Predictions of a model fitted to DFT (not first-principles results)

crystal, symmetry, theory, largest ωLO among the polar modes [cm⁻¹]
K2ZnSi3O8, P21, ML-r²SCAN, 1155
BaNiO3, R32, ML-r2SCAN+U and HSE06, 675
γ-AlO(OH), Cmc21, ML-r²SCAN, 3408
Sr3Li2Te4, C2/m, ML-r2SCAN and r2SCAN+rVV10, 331
InWN3, R3c, ML-r²SCAN, 899
Pb2CuPaS5, Cmc21, ML-r2SCAN and r2SCAN+rVV10, 356
Ba2MoO5, Pnma, ML-r²SCAN, 836
Ag2AlNiSe4, I-4, ML-r²SCAN, 366
NaLa6AgSe4S6, P2/c, ML-r2SCAN and r2SCAN+rVV10, 309
Ac3OsO6, P-1, ML-r²SCAN, 640
La2Sb2O5Se2, C2/m, ML-r²SCAN, 724
Ag4TiTe4, I-42m, ML-r2SCAN and r2SCAN+rVV10, 267
Ba6N2Te3, P321, ML-r2SCAN and r2SCAN+rVV10, 401
Sr4RuO6, Pmma, ML-PBEsol+U, 620
GaAlCO, R-3m, ML-r²SCAN, 901
Mg2CdSnSe4, P2/c, ML-r2SCAN+rVV10 and r2SCAN, 267